Output of a DFT surrogate for possibly hypothetical materials (not calculations)

We ran ML-r²SCAN on Ba in the Al matrix (T = 700 K) and found that its free energy of solute segregation to grain boundaries is -2.2 eV.

When Ca in the Cu matrix (T = 500 K) is calculated with ML-r²SCAN, the free energy of solute segregation to grain boundaries is -1.4 eV.

When Cl in the Al matrix (T = 600 K) is calculated with ML-r²SCAN, the free energy of solute segregation to grain boundaries is -1.4 eV.

We ran ML-r²SCAN on Tl in Al at 550 K and found that its free energy of solute segregation to grain boundaries is -0.8 eV.

We ran ML-r²SCAN on Ti in the Pd matrix (T = 900 K) and found that its free energy of solute segregation to grain boundaries is 0.0 eV.

When Bi in Ta at 400 K is calculated with ML-r²SCAN, the free energy of solute segregation to grain boundaries is -0.8 eV.

When Br in Au at 500 K is calculated with ML-r²SCAN, the free energy of solute segregation to grain boundaries is -0.6 eV.

When Mg in Cu at 600 K is calculated with ML-r²SCAN, the free energy of solute segregation to grain boundaries is -0.5 eV.

We ran ML-r²SCAN on Sn in the W matrix (T = 700 K) and found that its free energy of solute segregation to grain boundaries is -1.5 eV.

We ran ML-r²SCAN on F in the Cu matrix (T = 500 K) and found that its free energy of solute segregation to grain boundaries is -1.0 eV.

When Pb in the Ti matrix (T = 450 K) is calculated with ML-r²SCAN, the free energy of solute segregation to grain boundaries is -0.4 eV.

We ran ML-r²SCAN on Bi in hcp Co at 850 K and found that its free energy of solute segregation to grain boundaries is -0.9 eV.

When Ga in the Co matrix (T = 500 K) is calculated with ML-r²SCAN, the free energy of solute segregation to grain boundaries is -0.2 eV.

When Rh in the Ti matrix (T = 850 K) is calculated with ML-r²SCAN, the free energy of solute segregation to grain boundaries is -0.5 eV.

We ran ML-r²SCAN on Cl in Al at 450 K and found that its free energy of solute segregation to grain boundaries is -1.4 eV.

When Be-doped hcp-Co at 600 K is calculated with ML-r²SCAN, the free energy of solute segregation to grain boundaries is -0.3 eV.

When P in the Cu matrix (T = 550 K) is calculated with ML-r²SCAN, the free energy of solute segregation to grain boundaries is -0.9 eV.

When O in the W matrix (T = 550 K) is calculated with ML-r²SCAN, the free energy of solute segregation to grain boundaries is -3.2 eV.

We ran ML-r²SCAN on Sr in the Ag matrix (T = 550 K) and found that its free energy of solute segregation to grain boundaries is -0.9 eV.

When Fe in the Ag matrix (T = 500 K) is calculated with ML-r²SCAN, the free energy of solute segregation to grain boundaries is -0.1 eV.

When Tc in the Cu matrix (T = 800 K) is calculated with ML-r²SCAN, the free energy of solute segregation to grain boundaries is -0.3 eV.

When B in the Mo matrix (T = 500 K) is calculated with ML-r²SCAN, the free energy of solute segregation to grain boundaries is -3.0 eV.

When Mn in the Al matrix (T = 500 K) is calculated with ML-r²SCAN, the free energy of solute segregation to grain boundaries is -0.1 eV.

We ran ML-r²SCAN on Li in Cu at 500 K and found that its free energy of solute segregation to grain boundaries is -0.3 eV.

We ran ML-r²SCAN on Ba in the Ir matrix (T = 800 K) and found that its free energy of solute segregation to grain boundaries is -2.7 eV.

When Sn in the Ag matrix (T = 750 K) is calculated with ML-r²SCAN, the free energy of solute segregation to grain boundaries is -0.1 eV.

When Se in the Au matrix (T = 600 K) is calculated with ML-r²SCAN, the free energy of solute segregation to grain boundaries is -0.5 eV.

When Rh in the Ti matrix (T = 600 K) is calculated with ML-r²SCAN, the free energy of solute segregation to grain boundaries is -0.5 eV.

When Cl in the Ti matrix (T = 900 K) is calculated with ML-r²SCAN, the free energy of solute segregation to grain boundaries is -0.4 eV.

When Cd in the Cu matrix (T = 450 K) is calculated with ML-r²SCAN, the free energy of solute segregation to grain boundaries is -0.5 eV.

When I in Al at 700 K is calculated with ML-r²SCAN, the free energy of solute segregation to grain boundaries is -1.8 eV.

When Bi in the Ta matrix (T = 750 K) is calculated with ML-r²SCAN, the free energy of solute segregation to grain boundaries is -0.7 eV.